According to ML-r²SCAN, HfMoGe in Pnma has a universal anisotropy index of 0.54. According to ML-r2SCAN+rVV10, KNaAuSb in Amm2, #38 (at 300 K) has a median lifetime (heat carriers) of 8.0 ps. According to ML-r²SCAN, Y3RhPd2 in P4/mmm, #123 has a rms Fermi velocity of 6.60 ×10⁵ m/s. According to ML-r²SCAN, Ca3Zn2Cu2 in C2/m, #12 has a Debye temperature of 251 K. At the ML-r2SCAN shifted to the HSE06 gap level, LiPbAl5O9 in P21/c shows a refractive index at long wavelengths of 1.76. At the ML-r2SCAN+rVV10 level, NdTh6Mg2In2Au in Cmmm shows an interband ε2 (1 eV) of 49.0. At the ML-r²SCAN level, Y6Ga3P6Ir5Os2 in P-6m2 shows a lowest plasmon of 18.6 eV. According to ML-r²SCAN, AuGa2N3 in Cmc2_1, #36 (at 300 K) has a lattice thermal diffusivity of 8.2 mm²/s.